Surrogate-model predictions

Crystal	Functional	Remark	Work of separation W_sep [J/m2]
Fm-3m Pt(110) on R-3c Fe2O3(01-12)	ML-r²SCAN+rVV10	this method failed a lab check: work of separation	1.97